Machine-learning estimates for materials that may not exist:

When Cs$_{2}$SrCl$_{4}$ (space group Pnc2, No. 30) is calculated with ML-r2SCAN+rVV10 shifted to the HSE06 gap, the refractive index n (λ = 589 nm) is 1.6.
We ran ML-r2SCAN on Ti$_{8}$HfS$_{17}$ (space group C2/m, No. 12) and found that its min. plasma freq. is 1.1 eV.